rhombohedral RbSmSe2(0001) with a trigonal SnS2(0001) overlayer
functional: ML-r2SCAN+rVV10 with HSE06 band edges
remark: 4f levels left out
valence band offset ΔEv (positive if lower in RbSmSe2): -1.91 eV